Tl(0001) on TaB(101) / ML-r²SCAN+rVV10 / film–substrate separation: 2.17 Å
Ir(001) on Ta2Si(101) / ML-r²SCAN+rVV10 / film–substrate separation: 1.74 Å
Pt3Sn(111) on N-terminated Ta2N(−12−11) / ML-r²SCAN+rVV10 / film–substrate separation: 1.55 Å
Au(001) on ScN(001) (rock salt structure) / ML-r²SCAN+rVV10 / film–substrate separation: 2.48 Å